Formula & Symmetry & Functional & High-frequency relative permittivity \\
\hline
Li3Sc2Ta5O17 & R-3 & ML-r2SCAN meta-GGA & 4.42 \\